1. SrSi on α-Ga2O3(0001): ML-DFT (r2SCAN) interfacial energy σ -3.77 J/m²
2. Ta2C on top of InAs(100): ML-DFT (r2SCAN) interfacial energy σ 1.09 J/m²